Surrogate-model predictions

* diamond cubic Si (Fd-3m), one Sc atom in place of a host Si atom as a nearest neighbour of a single Na interstitial: ML-HSE06 neutral-state association energy 1.62 eV